Rough figures, taken from calculations and perturbed at random

α-Al2O3, complex of the La_Al substitutional defect and one Ti atom in place of a host Al atom at nearest-neighbour separation by approximate HSE06 -> complex binding energy, La_Al(+2) + Ti_Al(+1) → La_Al–Ti_Al(+3) 0.08 eV
HfO2 [Pca21], extra H atom between lattice sites adjacent to one C atom in place of a host O atom by approximate HSE06 -> binding energy of the pair in charge state -1 1.75 eV